A fitted model's guesses for materials that may not exist (not simulated directly)

rhombohedral Ti4Cu2ZnGa in No. 166 by ML-r2SCAN => Im ε_inter at ħω = 5 eV 8.7
tetragonal FIn8Ga2 in No. 107 by ML-r2SCAN => Im ε_inter at ħω = 5 eV 1.49
tetragonal ZrAl10Zn3Cu18Pt5 in No. 82 by ML-r2SCAN => Im ε_inter at ħω = 5 eV 7.33
cubic BaCu3Ni4O12 in No. 204 by ML-r2SCAN+U => Im ε_inter at ħω = 5 eV 3.26
Ti2ZnCo2SiRh6 in P-3m1 by ML-r2SCAN => Im ε_inter at ħω = 5 eV 8.7
tetragonal Mn18CrFe6Co3Rh4 in No. 123 by ML-r2SCAN => Im ε_inter at ħω = 5 eV 7.93
tetragonal MoCo2Pd6 in No. 136 by ML-r2SCAN => Im ε_inter at ħω = 5 eV 5.97
Sc3Ag3AsS8 in I4mm by ML-r2SCAN => Im ε_inter at ħω = 5 eV 7.62
monoclinic Ag2Pd12AuS3 in No. 12 by ML-r2SCAN => Im ε_inter at ħω = 5 eV 5.46
Gd2Mg4RhAu in Amm2 by ML-r2SCAN => Im ε_inter at ħω = 5 eV 5.00
orthorhombic Co5Te14Pt35Rh8S2 in No. 38 by ML-r2SCAN => Im ε_inter at ħω = 5 eV 7.06
cubic TmCu4Pd in No. 216 by ML-r2SCAN => Im ε_inter at ħω = 5 eV 6.68